According to ML-r²SCAN, Ti3Co on amorphous ZrO2 (remark: a learned potential made the glass; this method failed a lab check) has an effective work function of 3.74 eV.
According to ML-r²SCAN, amorphous Hf₀.₅₂Si₀.₃₉B₀.₀₉OxNy (N/(N+O) = 0.41) (remark: a learned potential made the glass) has a static relative permittivity ε_r of 13.9.
At the ML-r²SCAN level, Sr4Ge6Pd5Pt5 [P2/m] shows a formation energy per atom of -0.79 eV/atom.
According to ML-r²SCAN+rVV10 with HSE06 band edges, the tetragonal InGaP₂(100) [zincblende (110)]/tetragonal Cu₂ZnSnSe₄(100) interface has a valence band step from the substrate to the film of -0.19 eV.
At the ML-r²SCAN+U level, BaSr23Ni24O72 [Cm] shows an incompressibility of 96 GPa.
According to ML-r²SCAN+rVV10, Ba8V2AsS2Br13 [Pm] has an incompressibility of 28.4 GPa.
According to ML-r²SCAN, Ca₂Ag₃Ru₄Al [#115] has a ħω_p of 3.29 eV.
According to ML-HSE06 + spin-orbit coupling, the interface of InAs with AlGaSb (Al content 18.75%), pseudomorphic on Al₀.₇₅Ga₀.₂₅Sb(001) (remark: this method failed a lab check) has a conduction band step from the first layer to the second layer of 1.00 eV.
According to ML-r²SCAN, Ru₃IrSi₄ [#229] has a predicted energy gap of 0.00 eV.
According to ML-r²SCAN, amorphous Si₀.₉Al₀.₁OxNy (N/(N+O) = 0.71) (remark: a learned potential made the glass) has a static relative permittivity ε_r of 7.6.
According to ML-rev-vdW-DF2, Ti₃GaCu₄Sn₄ [#198] has a formation energy per atom of -0.23 eV/atom.
According to ML-HSE06, a Sn atom occupying an In lattice site (Sn_In) in InGa₂Sb₃ [#9] (remark: further charges may be stable) has a (0/+1) defect level above the top of the valence band of 0.65 eV.
At the ML-r²SCAN+rVV10 level, the Mo(110)/1L Sb₂Te₃ junction shows a work of adhesion W_adh for rigid separation of 2.92 J m-2.
According to ML-r²SCAN+rVV10 with HSE06 band edges, the rhombohedral TlBiTe₂(011̄2)/orthorhombic AlGaN₂(100) [wurtzite (11-20)] interface has a valence band step from the substrate to the film of 1.81 eV.
According to ML-RPBE, the (103) surface of TbY₂Zr₂ScCo₄ [#139] has an E_ads(C) from RPBE of 0.86 eV.
At the ML-r²SCAN+D3 level, amorphous Ge22As32Si9Se37 (remark: a learned potential made the glass) shows a formation energy per atom of -0.08 eV/atom.